| formula | space group | system | theory | result |
|---|---|---|---|---|
| AuPt | P4/mmm | (101) facet | ML-r2SCAN | adsorption energy of H by r2SCAN -0.52 eV |
| Sb5Se6S2 | P21 | (001) surface | ML-RPBE | adsorption energy of H by RPBE 0.47 eV |
| Al₂MgSe₃Te | Cm | (010) facet | ML-RPBE | adsorption energy of N by RPBE 1.11 eV |
| Ca₃CuIr₂ | Pnma | (001) facet | ML-RPBE | adsorption energy of H by RPBE -0.60 eV |
| Cr₂MnTe₆V | I4₁/amd | (321) facet | ML-RPBE | adsorption energy of N by RPBE 0.97 eV |
| MoCuGe | Cmcm | (010) surface | ML-RPBE | adsorption energy of O by RPBE 0.37 eV |
| Al₂CTa₃ | P4₁32 | (110) facet | ML-RPBE | adsorption energy of H by RPBE -1.09 eV |
| Li2CrSe2F | P-3m1 | (10-12) surface | an ML model of the study of adsorption in HSE06+D4 (starting from r²SCAN+rVV10's structures) | adsorption energy of H by HSE06+D4 0.43 eV |
| InRhSb | F-43m | (111) facet | ML-RPBE | adsorption energy of H by RPBE -0.04 eV |
| CaCu₂Mg₂ | C2/m | (010) facet | ML-BEEF-vdW, on RPBE's structures | adsorption energy of H by BEEF-vdW -0.40 eV |
| Sr2Zr7CoSbN9 | P4/mmm | (100) surface | ML-r2SCAN | adsorption energy of H by r2SCAN -0.84 eV |
| As₂CaRu₄ | P4₂/mnm | (211) facet | ML-r2SCAN | adsorption energy of H by r2SCAN -0.94 eV |